# Neural-network predictions for known or invented materials (not first-principles results)

Q: What does ML-r2SCAN+rVV10 give for Tl3BiN (space group P21/m, monoclinic)?
A: The estimated energy gap is 0.00 eV.

Task: estimate the ML-DFT-r2SCAN result for amorphous La56Al24Si14Ta6 oxide (remark: a learned potential made the glass).
Answer: energy of formation per atom -3.45 eV/atom

Q: What does ML-RPBE give for a (10-10)-oriented ScMg2 surface (space group P63/mmc, hexagonal)?
A: The *CO adsorption energy ΔE from RPBE is -2.15 eV.

Task: estimate the ML-HSE06 with spin–orbit coupling result for the Al0.0625Ga0.9375As0.5Sb0.5/Ga0.125In0.875P interface on InP(110) (remark: this method failed a lab check).
Answer: ΔEc (In0.875Ga0.125P relative to Al0.0625Ga0.9375As0.5Sb0.5) -0.24 eV

Task: estimate the ML-r2SCAN+rVV10 result for AgScSnS4 (space group I-4, tetragonal) (at a temperature of 300 K).
Answer: kL (no isotope scattering) 1.04 W/(m K)

Q: What does ML-r2SCAN+rVV10 give for the Sb_Ce–Ce_Sb double antisite in Ce3MnCo4Sb8 (space group Pmma, orthorhombic) (charge: 0)?
A: The E_f (close antisite pair) is 2.54 eV.

Task: estimate the ML-r2SCAN+U result for TlGa7Cr8Sb8O48 (space group Cmm2, orthorhombic).
Answer: estimated energy gap 0.42 eV

Task: estimate the ML-DFT-PBEsol result for V5ZnB2 (space group I4/mcm).
Answer: shear modulus G 135 GPa

Task: estimate the ML-DFT-r2SCAN result for an amorphous SiO2–HfO2 dielectric stack incorporating a layer of C–Dy–O with cation fractions of 75% C and 25% Dy (remark: a learned potential made the glass; this method failed a lab check; the HfO2 is largely crystalline).
Answer: ΔVt -0.499 V

Task: estimate the ML-DFT-r2SCAN result for Sc3VNi12 (space group P1, triclinic) (remark: without LO-TO splitting).
Answer: highest Γ-point phonon frequency 320 1/cm

Q: What does ML-r2SCAN+rVV10 with HSE06 band edges give for R-3m Sr3V2O8(0001) on P21/c La2SiO5(100)?
A: The ΔEv (Sr3V2O8 relative to La2SiO5) is -0.22 eV.

Task: estimate the ML-DFT-r2SCAN result for caesium hydride (space group Fm-3m, cubic).
Answer: εs 9.5

Q: What does ML-HSE06 with spin–orbit coupling give for Si/Si0.96875Ge0.03125 on Si0.25Ge0.75(110) (remark: this method failed a lab check)?
A: The ΔEv (Si relative to Si0.96875Ge0.03125) is -0.02 eV.

Task: estimate the ML-DFT-r2SCAN result for CaIrF6 (space group R-3) (remark: without LO-TO splitting).
Answer: highest Γ-point phonon frequency 629 1/cm

Task: estimate the ML-r2SCAN+rVV10 result for GaTiSbO6 (space group P-31m, trigonal).
Answer: hole eff. mass 2.32 m0

Q: What does ML-r2SCAN+rVV10 give for SrMg(111) covered by Ni(100) (remark: this method failed a lab check)?
A: The W_sep is 2.78 J m-2.

Task: estimate the ML-DFT-r2SCAN result for Ba3Lu2HgPtO8 (space group P-1, triclinic).
Answer: hole eff. mass 2.86 m0

Task: estimate the ML-DFT-r2SCAN result for SrMgCu4 (space group Imm2, orthorhombic).
Answer: bulk modulus B0 70 GPa

Q: What does ML-DFT-r2SCAN give for the ZnTe(110)/CaSi2 interface?
A: The specific interfacial energy is -0.63 J m-2.

Q: What does ML-DFT-r2SCAN give for Hf3Sc3Zn13Pd2Au2 (space group C2/m, monoclinic)?
A: The ħω_p is 3.05 eV.

Task: estimate the ML-DFT-r2SCAN result for Sc6Be2Pd2Se4S3 (space group P-4m2, tetragonal).
Answer: bulk modulus B0 94 GPa

Task: estimate the ML-r2SCAN+rVV10 with HSE06 band edges result for CoAl(110) on SrF2(110) (fluorite structure).
Answer: Schottky barrier to the conduction band 3.42 eV

Task: estimate the ML-r2SCAN, quasi-harmonic to first order result for Ca2TiO4 (space group Pbam).
Answer: mean linear thermal expansion coefficient at room temperature from r2SCAN 13.4 ppm/°C

Task: estimate the ML-r2SCAN+rVV10 result for KBaAsO4 (space group I4mm, tetragonal).
Answer: bulk modulus B0 65 GPa

Q: What does ML-r2SCAN with HSE06 band edges give for PdGa5 on AlN(000-1) (remark: this method failed a lab check)?
A: The Schottky barrier to the conduction band is 2.78 eV.

Task: estimate the ML-DFT-r2SCAN result for amorphous Sb59Al41 oxide (remark: a learned potential made the glass).
Answer: energy of formation per atom -2.27 eV/atom

Q: What does ML-r2SCAN+rVV10 give for the (001) surface of Ba2BeSb2 (space group Ibam)?
A: The surface energy per unit area is 0.49 J m-2.

Task: estimate the ML-DFT-r2SCAN result for trinickel phosphide (space group Fm-3m, cubic).
Answer: estimated energy gap 0.00 eV

Task: estimate the ML-r2SCAN+rVV10 result for SrCu2O2(100) covered by Ru(0001) (remark: this method failed a lab check).
Answer: W_sep 1.78 J m-2

Task: estimate the ML-r2SCAN+rVV10 with HSE06 band edges result for CaSnO3(001) covered by Cr(110).
Answer: Schottky barrier to the conduction band 0.06 eV

Q: What does ML-HSE06 with spin-orbit coupling where it matters, over all directions give for YAu3S3 (space group R-3, rhombohedral) (carriers: electrons)?
A: The CBM effective mass is 0.36 m0.

Task: estimate the ML-DFT-r2SCAN result for the c-BN(110)/CaAl2 interface.
Answer: specific interfacial energy 3.10 J m-2